Surrogate-model predictions

We ran ML-estimated r²SCAN+rVV10 on fcc Ni(110)/cubic BaZrO₃(110) (remark: this method failed a lab check: work of separation) and found that its work of separation is 1.8 J/m².

We ran ML-estimated r²SCAN+rVV10 on trigonal GeO₂(101̄1)/orthorhombic Ba₂ZnBi₂(010) and found that its work of separation is 1.4 J/m².

When tetragonal Zr₃Te(110)/cubic LaMg(110) is calculated with ML-estimated r²SCAN+rVV10, the work of separation is 2.4 J/m².

When CsCl-type PrCd(111)/hexagonal MoS₂(0001) is calculated with ML-estimated r²SCAN+rVV10 (remark: this method failed a lab check: work of separation), the work of separation is 1.4 J/m².

When tetragonal ZrSiSe(001)/trigonal HfS₂(0001) is calculated with ML-estimated r²SCAN+rVV10 (remark: this method failed a lab check: work of separation), the work of separation is 0.3 J/m².

When the WO₂(100)/Al(001) interface is calculated with ML-estimated r²SCAN+rVV10 (remark: this method has passed no lab check, and failed one on pairs that react), the work of separation is 2.1 J/m².

When ilmenite-type CaSnO₃(101̄4)/palmierite-type Ba₃V₂O₈(011̄2) is calculated with ML-estimated r²SCAN+rVV10, the work of separation is 1 J/m².

When rhombohedral MgPSe₃(0001)/cubic BP(111)A is calculated with ML-estimated r²SCAN+rVV10, the work of separation is 1 J/m².

We ran ML-estimated r²SCAN+rVV10 on bcc Na(110)/cubic ScB₁₂(100) and found that its work of separation is 1.5 J/m².

When orthorhombic NiGe(011)/L12 NbIr₃(110) is calculated with ML-estimated r²SCAN+rVV10, the work of separation is 3.8 J/m².

We ran ML-estimated r²SCAN+rVV10 on Fm-3m YH2(110) on R-3m Ti5Al2C3(0001) and found that its work of separation is 1.9 J/m².

We ran ML-estimated r²SCAN+rVV10 on P4/mbm YB4(001) on I4/mmm Ca4As2O(001) (remark: this method failed a lab check: work of separation) and found that its work of separation is 2.1 J/m².

When Cmcm CaAg(001) on R-3m SnSb2Te4(0001) is calculated with ML-estimated r²SCAN+rVV10 (remark: this method failed a lab check: work of separation), the work of separation is 1.6 J/m².

We ran ML-estimated r²SCAN+rVV10 on cubic BaMoO₃(100)/cubic Nb₃Pt(100) and found that its work of separation is 3.3 J/m².

When the Zr-terminated CaZrO₃(010)/Cu₃Au(111) interface is calculated with ML-estimated r²SCAN+rVV10 (remark: this method failed a lab check: a work of adhesion's change between two substrates), the work of separation is 1.2 J/m².

We ran ML-estimated r²SCAN+rVV10 on R-3m MoB2(10-14) on P4mm BaTiO3(100) (remark: this method failed a lab check: work of separation) and found that its work of separation is 1.6 J/m².

We ran ML-estimated r²SCAN+rVV10 on orthorhombic NiGe(101)/orthorhombic ScGe(001) and found that its work of separation is 2.4 J/m².

When Fm-3m TbAs(100) on Fm-3m Cs2SnCl6(110) is calculated with ML-estimated r²SCAN+rVV10 (remark: this method failed a lab check: work of separation), the work of separation is 0.5 J/m².

When tetragonal Ti₂N(110)/cubic Rb₂TeCl₆(111) is calculated with ML-estimated r²SCAN+rVV10 (remark: this method failed a lab check: work of separation), the work of separation is 2.2 J/m².

When cubic LaMg(100)/orthorhombic V₆Si₅(010) is calculated with ML-estimated r²SCAN+rVV10, the work of separation is 2.7 J/m².

We ran ML-estimated r²SCAN+rVV10 on Imm2 Cu2GeTe3(010) on P41212 SiO2(100) (remark: this method failed a lab check: work of separation) and found that its work of separation is 1.2 J/m².

We ran ML-estimated r²SCAN+rVV10 on TaN(101̄0) [P6̄2m]/MAX-phase V₂GaC(0001) and found that its work of separation is 5.9 J/m².

When I41/amd YSi2(103) on I4/m Hf5Te4(110) is calculated with ML-estimated r²SCAN+rVV10, the work of separation is 1.1 J/m².

We ran ML-estimated r²SCAN+rVV10 on tetragonal WSi₂(001)/C15 YPt₂(110) and found that its work of separation is 3.8 J/m².

We ran ML-estimated r²SCAN+rVV10 on Fm-3m ScSe(100) on Fd-3m Pd13Te3(100) and found that its work of separation is 2.3 J/m².

When P4/mmm BaNb7O9(001) on P-3m1 Ta2C(0001) is calculated with ML-estimated r²SCAN+rVV10, the work of separation is 2.1 J/m².

When tetragonal BaTiO₃(100)/rhombohedral BiI₃(011̄2) is calculated with ML-estimated r²SCAN+rVV10, the work of separation is 0.4 J/m².

We ran ML-estimated r²SCAN+rVV10 on Ni(001) on Pd2Si(10−11) (Fe2P structure) (remark: this method has passed no lab check, and failed one on pairs that react) and found that its work of separation is 3.5 J/m².

When P63/mcm Hf5Si3(10-10) on P-3m1 Sc2C(01-11) is calculated with ML-estimated r²SCAN+rVV10, the work of separation is 3.1 J/m².

When I4/mmm NbPd3(112) on R-3c LaAlO3(11-20) is calculated with ML-estimated r²SCAN+rVV10 (remark: this method failed a lab check: work of separation), the work of separation is 1.7 J/m².

We ran ML-estimated r²SCAN+rVV10 on Pbam Pb3O4(110) on F-43m BeS(111)B and found that its work of separation is 1.3 J/m².

We ran ML-estimated r²SCAN+rVV10 on P-421c Pd4Se(001) on Fm-3m Rh(111) and found that its work of separation is 3.5 J/m².